Estimates for ideal, clean interfaces

surrogate r2SCAN+rVV10 predicts that hexagonal YSi<sub>2</sub>(11-20) on a cubic KI(110) substrate (remark: this method failed a lab check: work of separation) has a work of separation of 0.44 J/m².

surrogate r2SCAN+rVV10 gives cubic TiIr<sub>3</sub>(111) on a tetragonal Sr<sub>2</sub>ZnN<sub>2</sub>(001) substrate (remark: this method failed a lab check: work of separation) a work of separation of 1.2 J/m².

surrogate r2SCAN+rVV10 gives hexagonal TaSi<sub>2</sub>(10-10) on a hexagonal YB<sub>2</sub>(10-11) substrate a work of separation of 3.5 J/m².

surrogate r2SCAN+rVV10 gives orthorhombic AgCu<sub>2</sub>PS<sub>4</sub>(010) on an orthorhombic AlGaN<sub>2</sub>(010) [wurtzite (10-10)] substrate a work of separation of 0.72 J/m².

surrogate r2SCAN+rVV10 gives Pm-3m Sr3SnO(100) on P63/mmc Tb(10-10) a work of separation of 1.45 J/m².

surrogate r2SCAN+rVV10 predicts that P4/nmm PrOI(001) on I4/mmm Ba2ZnN2(101) has a work of separation of 0.26 J/m².

surrogate r2SCAN+rVV10 gives C2/m Nb2Se(100) on P31c Ge3N4(10-10) (remark: this method failed a lab check: work of separation) a work of separation of 2.06 J/m².

surrogate r2SCAN+rVV10 predicts that hexagonal Ti<sub>3</sub>Al(0001) on a trigonal BaMg<sub>2</sub>Bi<sub>2</sub>(0001) substrate (remark: this method failed a lab check: work of separation) has a work of separation of 1.74 J/m².